Approximate values: calculated results with some random noise added.

Approximate r2SCAN | P on C's site next to vanadium (V, which isn't a vacancy) on Si's site in 4H-SiC (P63mc) | lowest calculated energy vs. the NN pair (charge +2, separation 3.61 Å) | about 0.5 eV
Our approximate HSE06 estimate of the complex binding energy (energy cost of separating the pair) for neutral defects for a carbon dopant on a phosphorus site adjacent to an oxygen dopant on a phosphorus site (C_P–O_P) in zinc blende indium(III) phosphide (#216) is about 1.7 eV.
In this work, the complex binding energy (energy cost of separating the pair) for neutral defects for interstitial hydrogen adjacent to interstitial hydrogen (Hᵢ–Hᵢ) in zinc blende gallium(III) antimonide (#216) at the approximate HSE06 level is 2.39 eV.
System: Cl as an interstitial at the interface of Si0.5Ge0.5 on Si(111) (1.95×10¹⁴ per cm²) (remark: the alloy is an ordered stand-in); functional: approximate HSE06; relative solute energy in bulk Si₀.₅Ge₀.₅ (solute in bulk Si taken as zero): -0.30 eV.
The approximate HSE06+SOC number for the conduction-band offset (In₀.₄₃₇₅Al₀.₅₆₂₅As₀.₁₂₅Sb₀.₈₇₅ minus In₀.₈₁₂₅Al₀.₁₈₇₅As₀.₅Sb₀.₅) of In0.8125Al0.1875As0.5Sb0.5/In0.4375Al0.5625As0.125Sb0.875 on In0.125Al0.875Sb(110) is about 0.87 eV.
Note on a vacancy of Al next to interstitial H in zinc-blende AlAs (F-43m) (remark: v_Al–H_i can rearrange into a lower defect; v_Al can rearrange into a lower defect): complex binding energy (energy cost of separating the pair) for (V_Al–Hᵢ) (q = +1) from V_Al (q = 0) + Hᵢ (q = +1) with approximate r2SCAN is about 1.15 eV.
Using approximate r2SCAN, we find that the three-dimensional diffusion barrier (upper limit) for interstitial gallium (Gaᵢ) diffusion in orthorhombic yttrium trifluoride (YF₃) (#62, orthorhombic, 3+ charge state) is about 2.27 eV.
Here the ΔE_seg (bulk Ge → interface) for Ga in place of Ge or Si at the interface of Ge on Si(111) (1.95×10¹⁴ per cm²) is given by approximate HSE06 as about 0.09 eV.
The approximate HSE06 result for the (+3/+2) thermodynamic transition level above the valence band edge of a carbon dopant on a nitrogen site adjacent to a lithium dopant on an aluminum site (C_N–Li_Al) in wurtzite aluminium nitride (remark: C_N–Li_Al(+3) can rearrange into a lower defect; C_N–Li_Al(+2) has rearranged away from the named sites; C_N–Li_Al can rearrange into a lower defect) is 1.41 eV.
Based on approximate r2SCAN, the highest transition-state energy among solute hops for migration of the Te_As–V_As pair in cubic aluminium arsenide (AlAs) (#216, zinc-blende, neutral charge state) is estimated at about 2.6 eV.
In approximate r2SCAN, the lowest calculated energy vs. the NN pair (charge 0, separation 5.67 Å) associated with C on As's site next to Se on As's site in zinc-blende GaAs (F-43m) is about -0.04 eV.
[approximate HSE06+SOC] The valence-band offset (In₀.₃₇₅Al₀.₅₆₂₅Ga₀.₀₆₂₅As minus In₀.₉₃₇₅Ga₀.₀₆₂₅As₀.₃₇₅P₀.₆₂₅) for In0.375Al0.5625Ga0.0625As/In0.9375Ga0.0625As0.375P0.625 on InP(001) is about 0.0 eV.
Q: What is the approximate r²SCAN+rVV10 with HSE06 band edges Schottky barrier to the valence band for the Ir (111)/antimonene monolayer junction (remark: this method failed a lab check: a barrier's change between two contacts, against spectra)? A: 0.57 eV.
We consider a Σ3(111) grain boundary in W with C in hole 1, for which the approximate r2SCAN mean segregation energy ΔE_seg per point defect is about -2.70 eV.
Note on Te (101̄0) [P3₁21]/MgB₇ (011) [Imma]: conduction-band offset (Te minus MgB₇) with approximate r²SCAN+rVV10 with HSE06 band edges is -0.6 eV.
Next is V5Si3 on GaSb(001) (remark: this method failed its lab check), where approximate r²SCAN with HSE06 band edges puts the Schottky barrier to the valence band at 0.15 eV.
